Surrogate-model predictions

I4/mmm Y2BiO2(001) on Fm-3m Pt(100) was studied in ML-estimated r²SCAN+rVV10, where its ideal work of separation (W_sep) equals 4 J/m2.